We used a machine-learned model to estimate what the named method would give for every value below; these are not calculations or measurements. Some random noise has been added.

The ML-predicted r2SCAN result for the work of separation (relaxed, with the impurity staying on whichever surface gives the lower energy) of an interface holding 9.3 O atoms per square nanometre between Sb(0001) and monazite-type LaPO4(010) (remark: not checked against measurements) is 0.11 J/m2.
At the ML-predicted r2SCAN+rVV10 level, the work of separation for Sn(100) bonded to AlF3(01-12) (rhombohedral trifluoride structure) with F at a dose of 6.2e14 cm^-2 in between (remark: this method failed a lab check: a work of adhesion's change between two substrates) is about 1.0 J/m2.
The table lists the ML-predicted r2SCAN relaxed film-substrate work of separation for Ag(001) on TiN(001) (rock salt structure) with an amount of N equivalent to 0.20 ML between them (remark: not checked against measurements) as 0.95 J/m².
This section concerns a film of Fe(110) on Pd-ended delafossite-type PdCoO2(0001) with 1.3e15 Cl atoms per square centimetre at the interface (remark: not checked against measurements), whose relaxed interfacial work of separation in ML-predicted r2SCAN is 1.8 J/m2.
Next is Pt(001) bonded to orthorhombic perovskite-type NaTaO3(120) with B at 0.20 monolayer coverage in between (remark: this method failed a lab check: a work of adhesion's change between two substrates), where ML-predicted r2SCAN+rVV10 puts the relaxed work of separation (cost per unit area of detaching the film, with the impurity on the more favourable face) at 1.13 J/m2.
ML-predicted r2SCAN interfacial work of separation (both surfaces relaxed, impurity retained by the one that binds it more strongly) for an interface holding an amount of N equivalent to 0.42 ML between W(110) and rock salt-type HfC(001) (remark: not checked against measurements): 2.3 J/m².
With exchange and correlation described by ML-predicted r2SCAN, the interfacial work of separation (both surfaces relaxed, impurity retained by the one that binds it more strongly) for the Cr(110)/TaN-ended ε-TaN-type TaN(11-21) interface with O at an areal density of 11.4 nm^-2 (remark: not checked against measurements) is 1.9 J/m².
